HfGeO4(112)–In(101) interface by ML-r2SCAN+rVV10 (remark: this method failed a lab check) → ideal work of separation 1.3 J m⁻²
Sc2Pt5Al (space group Pbam) by ML-r²SCAN → plasma frequency 2.9 eV
triclinic Al2BaGeSe6 (space group P1) by ML-r2SCAN+rVV10 → predicted bandgap energy 2.4 eV
BeO(11−20)–NiAl(110) interface by ML-r2SCAN+rVV10 (remark: this method failed a lab check) → ideal work of separation 0.6 J m⁻²
P42/mnm MgF2(101) on P-3m1 Ge2As2Te5(0001), fit 2 by ML-r2SCAN+rVV10 with HSE06 band edges → barrier height for holes going from MgF2 to Ge2As2Te5 -5.7 eV
P4/mbm Nb3B2(100) on F-43m BN(110) by ML-r2SCAN+rVV10 (remark: this method failed a lab check) → ideal work of separation 2.3 J m⁻²
monoclinic Rh2MnSr8F24 (space group P2_1/c) by ML-HSE06 → predicted bandgap energy 3.4 eV
hexagonal Hf (space group P6_3/mmc), Cr as a dilute alloying solute by ML-r²SCAN → heat of solution ΔH_sol from the pure element 0.8 eV
amorphous Nb78Ge16Sr6 oxide by ML-r2SCAN+rVV10 (remark: a learned potential made the glass) → material density 4.2 g cm⁻³
Ga3SbO7 (space group C2221), (011) surface by ML-r²SCAN → E_vac − E_VBM 7.7 eV
triclinic K4S6H2 (space group P1) by ML-r2SCAN+rVV10 → ΔEf -0.8 eV/atom
InZr on amorphous ZrO2 by ML-r²SCAN (remark: a learned potential made the glass; this method failed a lab check) → effective workfunction Φ_eff 3.8 eV
monoclinic Rb3BP2 (space group C2/c) by ML-r2SCAN and r2SCAN+rVV10 → static relative permittivity 8
In0.1875Al0.8125As0.625P0.375/Al0.875In0.125As heterojunction, pseudomorphic on GaP0.75Sb0.25(001) by ML-HSE06 + spin-orbit coupling (remark: this method failed a lab check) → barrier height for holes going from In0.1875Al0.8125As0.625P0.375 to In0.125Al0.875As -0.2 eV
Si0.39Te0.29Se0.28S0.04 glass by ML-r2SCAN+rVV10 (remark: a learned potential made the glass) → energy of formation from the elements -0.2 eV/atom
Ca3MgSn2 (space group Ibam), at 300 K by ML-r²SCAN → isotopically pure lattice thermal conductivity 1.9 W/mK
Pb0.5Sr0.5HfO3/BiYO3 heterojunction, pseudomorphic on PrScO3(001) by an ML model of a dielectric-dependent hybrid + spin-orbit coupling (remark: this method failed a lab check) → barrier height for electrons going from Sr0.5Pb0.5HfO3 to BiYO3 -0.3 eV
tetragonal HBSe2 (space group I-42d) by ML-HSE06 → electronic dielectric constant 6.0
cubic GaP(110)/orthorhombic Cu2HgSiSe4(010) heterojunction by ML-r2SCAN+rVV10 with HSE06 band edges → barrier height for holes going from GaP to Cu2HgSiSe4 0.0 eV
monolayer SnSe2 on Ag(111) by ML-r2SCAN+rVV10 → unrelaxed interfacial cleavage energy 1.0 J m⁻²
Ti0.69Si0.31O2 glass by ML-r2SCAN with HSE06's shift (remark: a learned potential made the glass; this method failed a lab check) → predicted Tauc gap 4.3 eV
TlAl3Sb4 (space group P-43m) by ML-r2SCAN and r2SCAN+rVV10 → static relative permittivity 14
amorphous Ni52Nb24B24 by ML-r²SCAN (remark: a learned potential made the glass) → material density 8.3 g cm⁻³
monoclinic Zr5O8 (space group C2/m) by ML-r2SCAN+U (remark: without LO-TO splitting) → highest Γ-point phonon frequency 668 cm-1